Predictions of a model fitted to DFT for materials that may not exist (not first-principles results):

We ran ML-r²SCAN and r²SCAN+rVV10 on orthorhombic KAuS (Cmcm) and found that its static permittivity is 7. We ran ML-r²SCAN+rVV10 on trigonal Mg2Al2Te2SeS2 (P-3m1) and found that its bulk modulus is 35 GPa. We ran ML-r²SCAN+rVV10 with HSE06 band edges on the cubic K2PtCl6(110)/cubic AlP(110) interface and found that its valence offset (film less substrate) is -1.4 eV. We ran ML-PBEsol with spin–orbit coupling on orthorhombic Bi4Te7Pb9S (Pmmm) and found that its resistivity at 300 K is 68 μΩ cm. We ran ML-DFT (r2SCAN) on non-crystalline 72SnO2·20ZnO·8WO3 (remark: a learned potential made the glass) and found that its static dielectric constant is 15. When monoclinic RbGe3P3H2S12 (P2/c) is calculated with ML-r²SCAN and r²SCAN+rVV10, the static permittivity is 7. When the Ta2Si/InP(001) interface is calculated with ML-r²SCAN with HSE06 band edges (remark: this method failed a lab check), the electron barrier is 0.4 eV. When tetragonal HfZr2Ni4Bi4 (I-42m) (temperature: 300) is calculated with ML-DFT (r2SCAN), the mean lattice thermal conductivity with one isotope of each element at 300 K by the Boltzmann equation in r2SCAN is 7 W/(m K). When tetragonal SrBaSbF (P4/nmm) is calculated with ML-DFT (r2SCAN), the energy of formation is -2.4 eV per atom. When migration of the Sr vacancy in monoclinic SrLaBiO4 (Pm) (ion charge: 2, path: the easiest) is calculated with ML-r²SCAN on a learned potential's paths, the migration barrier is 1.4 eV. When Ba2Sr4Si2GeO12 (P21/m) is calculated with ML-DFT (r2SCAN), the bulk modulus is 86 GPa. When a-SiO2/a-HfO2 (Cs oxide layer, 3.6×10¹⁴ cations cm⁻²) is calculated with ML-DFT (r2SCAN) (remark: a learned potential made the glass; this method failed a lab check; the HfO2 is largely crystalline), the threshold shift is -2.19 V. When the Ti2CCl2–single-layer HfS2 interface is calculated with ML-r²SCAN+rVV10, the unrelaxed work of separation is 0.2 J/m². When Si0.8125Ge0.1875/Si0.875Sn0.125 on Si(110) is calculated with ML-HSE06 with spin–orbit coupling (remark: this method failed a lab check), the hole barrier from the first layer into the second is -0.3 eV. When monoclinic Zr3HgB5Pd14Rh4 (Cc) is calculated with ML-DFT (r2SCAN), the bulk modulus is 194 GPa. We ran an ML model of a learned potential on amorphous Ge19Sb19S62 and found that its density is 3.3 g/cm³. When monoclinic Al5Tc2As5 (P2_1/c) is calculated with ML-DFT (r2SCAN), the bulk modulus is 102 GPa. We ran ML-r²SCAN+D4 on orthorhombic NaPbBi (Pnma) and found that its bulk modulus is 23 GPa. We ran ML-DFT (r2SCAN) on orthorhombic Sr17Ca (Cmmm) and found that its plasma frequency is 2.3 eV. When orthorhombic Hf2Ti4V2InTe12 (Amm2) is calculated with ML-hybrid DFT (HSE06), the estimated band gap is 0.2 eV. When orthorhombic RaBrF (Pna2_1) is calculated with ML-DFT (r2SCAN), the electronic permittivity is 3.0. When PdTi2O6 (Amm2) is calculated with ML-DFT (r2SCAN), the energy of formation is -2.3 eV per atom. We ran ML-DFT (r2SCAN) on the AuAl2/AlP(001) interface and found that its interface energy is 1.1 J/m². We ran ML-hybrid DFT (HSE06) on monoclinic LaYIn4Ga6O18(110) (P2) (from the bulk band edges) and found that its ionization potential is 7.6 eV.